Machine-learning estimates, not calculations

crystal & symmetry & system & method & remark & transition level above valence band (0/-1) [eV] \\
\hline
HfO2 & Pca21 & one Lu atom in place of a host Hf atom immediately neighbouring the V_Hf defect & ML-HSE06 & shallow levels aren't counted & 1.08 \\